InPSeS3 in P1, at 300 K by ML-DFT (r2SCAN) → constant-volume heat capacity 1.42 MJ/(m³ K)
SrAl4Se7 in Pmn21, at 300 K by ML-DFT (r2SCAN) → constant-volume heat capacity 1.40 MJ/(m³ K)
KRbTh2TeS5 in #11, at T = 300 K by ML-r2SCAN+rVV10 → constant-volume heat capacity 1.30 MJ/(m³ K)
K2Fe(SeO3)2 in #166, at T = 300 K by ML-r2SCAN+U → constant-volume heat capacity 2.25 MJ/(m³ K)